ML estimates for real and hypothetical materials.

[ML-r²SCAN] CsKGa2H8 (R-3): effective mass (holes) = 3.8 mₑ